Learned estimates of DFT results for possibly hypothetical materials (not first-principles results).

ML-r2SCAN meta-GGA run on amorphous SiO2/HfO2 with an oxide layer of 75% V and 25% In (remark: a learned potential made the glass; this method failed a lab check; the HfO2 is largely crystalline) finished: Vth change = -0.179 V
ML-r2SCAN, quasi-harmonic to first order run on NaCuAl4As2 in R-3m finished: r²SCAN orientation-averaged coefficient of linear thermal expansion at 300 K = 15.3 ppm/K
ML-r2SCAN+rVV10 run on non-crystalline BaO-Al2O3 (27.4 mol% Al2O3, balance BaO) (remark: a learned potential made the glass) finished: formation energy per atom = -3.16 eV/atom
ML-HSE06 hybrid DFT run on Al2SiTe(101) in I-42d, from the bulk band edges finished: IP = 5.12 eV
ML-r2SCAN+rVV10 run on C18H12O14Y2 in P-1 finished: estimated Eg = 3.47 eV
ML-r2SCAN meta-GGA run on non-crystalline Si0.66Al0.29Y0.05OxNy (N/(N+O) = 0.28) (remark: a learned potential made the glass) finished: formation energy per atom = -2.41 eV/atom
ML-r2SCAN meta-GGA run on Mn3ZnN in P-6m2 finished: bulk elastic modulus = 113 GPa
ML-r2SCAN meta-GGA run on non-crystalline Ge11Sb12Se77 (remark: a learned potential made the glass) finished: DC dielectric constant = 12.1
an ML model of the study of adsorption in HSE06 (starting from r2SCAN's structures) run on Ra9Y2Ge3Pd6Au(103) in P4mm finished: energy of hydrogen adsorption with the Heyd–Scuseria–Ernzerhof (HSE06) functional = -0.59 eV
ML-r2SCAN meta-GGA run on Zr4GaSn in P4/mcc finished: E_form = -0.53 eV/atom
ML-r2SCAN with HSE06 band edges run on NaTl(SO4)2 in C2/m, Sb_O, in the growth regime where the defect forms most readily (remark: further charges may be stable) finished: defect formation enthalpy with the Fermi energy at midgap = 4.31 eV
an ML model of the study of a defect (r2SCAN+rVV10, against HSE06's band edges) run on Cs4Te3Se in Pbam, interstitial H (remark: further charges may be stable) finished: defect formation enthalpy at mid-gap EF under the growth conditions most favourable to the defect = 0.98 eV